# Machine-learning estimates for possibly hypothetical materials

Crystal	Symmetry	Method	Vibrational free energy (1000 K) [meV/atom]
orthorhombic Be1 Cd2 Se3	Imm2, No. 44	ML-r²SCAN+rVV10	-413
hexagonal Bi1 Pt1	P6₃/mmc, No. 194	ML-DFT (r2SCAN)	-562
AgSbO3	P21	ML-DFT (r2SCAN)	-266
La8Al7GaCu8O32	P2/m	ML-DFT (r2SCAN)	-219
TaFe3	Pm-3m	ML-DFT (r2SCAN)	-350
tetragonal F1 Mn1 Ra1 Sb1	P4/nmm, No. 129	ML-DFT (r2SCAN)	-454
tetragonal Ca3 Fe2 O6	I4/mmm, No. 139	ML-r²SCAN+U	-240
tetragonal Ge1 Ir1 La1	I4₁md, No. 109	ML-DFT (r2SCAN)	-490
orthorhombic F5 Nb1	P2₁2₁2₁, No. 19	ML-r²SCAN+rVV10	-294
rhombohedral Ir3 O16 Pt4 Zr1	R3c, No. 161	ML-DFT (r2SCAN)	-182
Cu2SnSiS4	P3121	ML-DFT (r2SCAN)	-367
hexagonal Ba3 O9 Ru2 Y1	P6₃/mmc, No. 194	ML-DFT (r2SCAN)	-281